## BaPAsO6 (P312), at 300 K
ML-r2SCAN results
isotopically pure κph: 10.2 W/mK

## Sn9TiZr2Ca9Ge6 (I-4c2)
ML-r2SCAN results
shear modulus: 32.2 GPa

## SnPbSe3 (P2_1/c)
ML-r2SCAN results
electronic dielectric permittivity εel (r2SCAN meta-GGA): 9.1

## ZnPtNiHf (I-4m2)
ML-r2SCAN results
plasma frequency: 2.14 eV